# Predictions of a model fitted to DFT (not first-principles results)

With ML-r2SCAN, we obtain for Rb2Po(H2O2)(CN)4 (C2/c) an electron effective mass of 1.17 mₑ. Calculations on tetragonal MoSi2 (001)/tetragonal HfO2 (100) with ML-r2SCAN+rVV10 (remark: this method failed a lab check) yield a work of separation of 1.67 J m⁻². With ML-r2SCAN, quasi-harmonic to first order, we obtain for CaRh2P (Pnma) a r²SCAN orientation-averaged coefficient of linear thermal expansion at 300 K of 11.4 ×10⁻⁶ K⁻¹. With ML-r2SCAN, we obtain for orthorhombic CaB2H8 (Fddd, orthorhombic) an electron effective mass of 0.78 mₑ. Calculations on hexagonal Y-Pt-Zn compound YPt2Zn (P6_222, hexagonal) with ML-r2SCAN yield a direction-averaged coefficient of linear thermal expansion (CLTE) at 300 K of 11.0 ×10⁻⁶ K⁻¹. Calculations on triclinic lanthanum neptunium sulfide (La3Np2S9) (P-1, triclinic) with ML-r2SCAN (remark: without LO-TO splitting) yield an ω_max(Γ) of 343 1/cm. Calculations on H-terminated diamond (111) with an Y3Ge5 overlayer with ML-r2SCAN yield an interface energy of -0.01 J m⁻². Calculations on the (111) surface of Ca6Ga2N (Fm-3m) with ML-r2SCAN yield a work function φ of 3.33 eV.